# Surrogate-model predictions for real and hypothetical materials

With ML-r2SCAN+U+rVV10, we obtain for rhombohedral MoS$_6$Sc$_3$ (R$\bar{3}$) a G of 42 GPa. With ML-DFT (r2SCAN), we obtain for Nb3ReAu2 (P-62m) a G of 64 GPa. Calculations on trigonal Ga$_{12}$Rb$_3$Sr$_8$ (P$\bar{3}$m1) with ML-DFT (r2SCAN) yield a G of 15 GPa. Calculations on tetragonal Pd$_5$Zn$_2$ (I4/mmm) with ML-DFT-LDA yield a G of 59 GPa.